ML estimates for known or invented materials (not simulated directly).

ML-r²SCAN+rVV10 gives Rb2MnSe2 (space group #72) a mean electron effective mass of 0.3 m_e.